About these data: all values are estimated by a machine-learned model of the named method and are neither calculated nor measured. Some random noise has been added.

Our ML-estimated hybrid DFT (HSE06) estimate of the pairing energy (positive = bound) for neutral defects for Va$_{Ge}$–Fe$_{i}$ in diamond-cubic Ge is 2.8 eV.
At the ML-estimated hybrid DFT (HSE06) level, the E_bind (neutral defects, energy cost of separating the pair) for Pd_Ge–Sb_Ge in zinc-blende Si₀.₅Ge₀.₅ (F4̄3m, no. 216, atomically ordered alloy) is about 1.4 eV.
[ML-estimated hybrid DFT (HSE06)] The binding energy (positive if they attract) (between neutral defects) for the Au$_{\mathrm{Ge}}$-Hf$_{\mathrm{i}}$ associate in diamond-cubic Ge (Fd-3m, no. 227) is 2.2 eV.
What does ML-estimated hybrid DFT (HSE06) give for the association energy for neutral defects (positive means attraction) of the nitrogen-platinum pair (N(Si)–Pt(i)) in zinc-blende SiGe (ordered alloy)? about 1.2 eV.
For a vacancy decorated with one Bi and one Mg on adjacent substitutional sites in diamond-cubic Ge, the ML-estimated hybrid DFT (HSE06) total association energy (energy released when the vacancy and all dopants come together, all species neutral) is 3.7 eV.
For a system consisting of interstitial fluorine held at a vacancy whose nearest neighbours include three In in α-Ge (remark: all defects neutral), the ML-estimated hybrid DFT (HSE06) stepwise interstitial binding energy is 2.0 eV.
For the total neutral-cluster binding energy for a vacancy with one Ga and one N on neighbouring lattice sites in diamond cubic Si, the ML-estimated hybrid DFT (HSE06) value is about 3.99 eV.
This section concerns a complex of one vacancy and two S and one Ge on adjoining lattice sites in diamond cubic silicon, whose total association energy (energy released when the vacancy and all dopants come together, all species neutral) in ML-estimated hybrid DFT (HSE06) is 6.04 eV.
For Na on Ge's site next to interstitial Li in zinc-blende SiGe (F-43m, an ordered alloy), we find the ML-estimated hybrid DFT (HSE06) complex binding energy (neutral defects, > 0 is attractive) to be 2.2 eV.
Method: ML-estimated hybrid DFT (HSE06); property: attachment energy (one extra neutral interstitial joining a neutral cluster, positive if bound); structure: the dopant-decorated vacancy Te4V in diamond cubic Si (Fd-3m) with a single carbon interstitial attached; value: 0.99 eV.
The pair binding energy (neutral defects, positive if bound) obtained with ML-estimated hybrid DFT (HSE06) for a Scᵢ-N_Si pair in elemental silicon (Si) is 2.5 eV.
For a system consisting of manganese at an interstitial site trapped by a vacancy with two P on neighbouring lattice sites in diamond-cubic Ge (Fd-3m), the ML-estimated hybrid DFT (HSE06) interstitial binding energy (relative to the existing neutral cluster and a distant neutral interstitial, positive if bound) is about 4.1 eV.
Based on ML-estimated hybrid DFT (HSE06), the interstitial-to-cluster binding energy for interstitial ruthenium bound to a cluster of two As substituted next to a vacancy in Ge (remark: all defects neutral) is estimated at 3.20 eV.
For a Cr–Mn defect pair (Cr_Si–Mn_i) in zinc-blende Si0.5Ge0.5 (ordered alloy structure), the pair binding energy (energy cost of separating the pair) for neutral defects expected from ML-estimated hybrid DFT (HSE06) is 2.2 eV.
As for a vanadium interstitial neighboring a Sb atom occupying a Ge lattice site in zinc blende Si0.5Ge0.5 (an ordered alloy), the E_b (energy cost of separating the pair) for neutral pair from neutral constituents with ML-estimated hybrid DFT (HSE06) comes out at 0.6 eV.
For the binding energy of the complex (positive = bound) for neutral defects for a complex of substitutional barium on the germanium site and interstitial cobalt (Ba_Ge–Co_i) in zinc-blende SiGe (alloy with ordered site occupancy), the ML-estimated hybrid DFT (HSE06) value is 2.2 eV.
Our ML-estimated hybrid DFT (HSE06) estimate of the association energy for neutral defects (positive means attraction) for Cd on Si's site next to P on Ge's site in zinc-blende SiGe (F-43m, an ordered alloy) is 1.93 eV.
In this work, the interstitial-to-cluster binding energy for one vanadium atom in an interstitial position held at a vacancy whose nearest neighbours include one Be in Ge (remark: all defects neutral) at the ML-estimated hybrid DFT (HSE06) level is about 3.10 eV.
